Machine-learning estimates, not calculations

Q: What does estimated HSE06 give for a Sr_Ga substitution next to a nitrogen atom at an interstitial site in β-Ga2O3 (remark: shallow levels aren't counted)?
A: The CBM-referenced depth of ε(0/-1) is 1.34 eV.

Task: estimate the ML-predicted r2SCAN result for Hf migration by the interstitial mechanism in BeO (P63mc) (wurtzite, charge +2).
Answer: migration barrier 2.15 eV

Q: What does surrogate HSE06 give for In on Si's site next to interstitial Mn in Si-I?
A: The binding energy (positive if they attract) (between neutral defects) is 1.54 eV.

Q: What does ML-r2SCAN give for As interstitial in charge state +3 in rutile GeO2?
A: The energy barrier for diffusion (excluding formation) is 1.88 eV.

Task: estimate the estimated HSE06 result for a carbon vacancy beside silicon substituting for carbon in 4H-SiC (remark: shallow levels aren't counted).
Answer: transition level above valence band (0/-1) 2.55 eV

Task: estimate the estimated HSE06 result for germanium replacing a tin atom next to germanium in place of one tin atom in cassiterite (SnO2).
Answer: reaction energy gain for Ge_Sn(0) + Ge_Sn(+1) → Ge_Sn–Ge_Sn(+1) 0.15 eV

Q: What does ML-estimated HSE06 give for As at an In site next to a Cl_P substitution in zinc-blende InP?
A: The binding energy with pair and constituents neutral is 1.26 eV.

Task: estimate the ML-r2SCAN result for interstitial sulfur diffusion in LaAlO3 (R-3c) (rhombohedral, charge 0).
Answer: hopping barrier for long-range diffusion 1.24 eV

Task: estimate the surrogate HSE06 result for C at an O site next to an extra, interstitial Cu atom in polar orthorhombic HfO2.
Answer: fixed-charge binding energy (q = +5) 0.13 eV

Task: estimate the ML-HSE06 result for the C_As-La_Ga complex in zinc-blende GaAs.
Answer: binding energy (positive if they attract) (C_As(-1) + La_Ga(0) → C_As–La_Ga(-1)) 0.39 eV

Q: What does ML-HSE06 give for the Sb_Si-Se_Si complex in zinc-blende SiGe (F-43m) (an ordered alloy) (remark: shallow levels aren't counted)?
A: The charge transition level (+3/+2) below the conduction band minimum is 0.95 eV.

Task: estimate the ML-predicted HSE06 result for Ga on S's site next to a vacancy of Zn in cubic ZnS.
Answer: binding energy with the Fermi level at mid-gap 1.21 eV

Task: estimate the ML-estimated HSE06 result for Li at a Ge site beside B replacing a Ge atom in α-Ge.
Answer: binding energy when E_F lies at mid-gap -0.01 eV

Q: What does ML-estimated HSE06 give for a complex of an interstitial Mn atom and Cl occupying one O site at nearest-neighbour separation in bixbyite Sc2O3?
A: The binding energy (positive if they attract) (Cl_O(-1) + Mn_i(-1) → Cl_O–Mn_i(-2)) is 0.4 eV.

Q: What does estimated HSE06 give for sodium at an indium site next to a tantalum atom occupying a gallium site in In0.5Ga0.5As, with In and Ga in alternate (001) planes (the real alloy is mostly random)?
A: The binding energy (positive if they attract) (Fermi level at the valence band's top) is 0.88 eV.

Task: estimate the ML-HSE06 result for the B_Al-Zn_Al complex in alpha-Al2O3 (R-3c) (remark: shallow levels aren't counted).
Answer: +2/+1 ionization level above the VBM 0.27 eV

Task: estimate the ML-predicted HSE06 result for Na substituting for Ca and N at an interstitial site on neighbouring sites in cubic CaF2.
Answer: reaction energy gain for Na_Ca(0) + N_i(+3) → Na_Ca–N_i(+3) 1.22 eV

Q: What does surrogate HSE06 give for Mg on Zn's site next to interstitial Mn in InGaZnO4 (P2/m) (an ordered alloy) (remark: shallow levels aren't counted)?
A: The +3/+2 thermodynamic level (from VBM) is 0.99 eV.

Task: estimate the ML-HSE06 result for the nearest-neighbour configuration of substitutional As on the N site and F at an interstitial site in hexagonal GaN.
Answer: pair binding energy (As_N(+1) + F_i(+1) → As_N–F_i(+2)) 1.42 eV

Q: What does ML-predicted r2SCAN give for P_int in the +1 charge state in GaSb (F-43m) (zinc-blende)?
A: The rate-limiting migration barrier is 0.54 eV.

Task: estimate the ML-predicted HSE06 result for interstitial C as a nearest neighbour of Hf on the Si sublattice in α-quartz SiO2.
Answer: E_B (neutral) 0.7 eV

Q: What does ML-HSE06 give for an O_Zr substitution next to substitutional tantalum on the zirconium sublattice in Hf0.5Zr0.5O2 in hafnia's polar orthorhombic form, with Hf and Zr in alternate (001) planes?
A: The binding energy (positive if they attract) (O_Zr(-1) + Ta_Zr(+1) → O_Zr–Ta_Zr(0)) is 0.45 eV.

Q: What does ML-estimated r2SCAN give for Mg migration by the vacancy mechanism in Ag (Fm-3m) (fcc, on Ag's site, paired with a vacancy of Ag)?
A: The diffusion barrier is 0.57 eV.

Task: estimate the estimated HSE06 result for one S atom in place of a host O atom as a nearest neighbour of Sn occupying one Zn site in wurtzite ZnO (remark: shallow levels aren't counted).
Answer: transition level above valence band (+1/0) 2.46 eV

Q: What does estimated HSE06 give for the Ga_Zr-S_O pair in monoclinic ZrO2 (P21/c)?
A: The binding energy associated with Ga_Zr(-1) + S_O(+4) → Ga_Zr–S_O(+3) is 2.91 eV.

Task: estimate the ML-predicted HSE06 result for a B_Al substitution paired with an extra, interstitial K atom in wurtzite AlN (P63mc) (remark: shallow levels aren't counted).
Answer: location of ε(+2/+1) above the valence band edge 0.23 eV

Task: estimate the ML-estimated r2SCAN result for interstitially diffusing Mo carrying total charge 0 in zinc-blende CdTe.
Answer: rate-limiting migration barrier 0.71 eV

Task: estimate the ML-predicted HSE06 result for the +2 state of interstitial Pd atoms in La2O3 (P-3m1) (hexagonal).
Answer: migration energy 1.43 eV

Q: What does ML-estimated HSE06 give for F_int with charge +1 in Y2O3 (Ia-3) (bixbyite)?
A: The long-range migration barrier is 2.54 eV.

Task: estimate the ML-HSE06 result for interstitial Co beside Re at a B site in zinc-blende BAs.
Answer: binding energy, neutral complex from neutral partners 0.71 eV

Task: estimate the surrogate HSE06 result for the 1NN complex of Na substituting for C with interstitial H in diamond.
Answer: complex binding energy with E_F at the valence band's top 2.11 eV

Q: What does ML-HSE06 give for substitutional Ba on the In sublattice paired with a C_In substitution in cubic In2O3 (remark: shallow levels aren't counted)?
A: The ε(+2/+1) above the valence band maximum is 0.41 eV.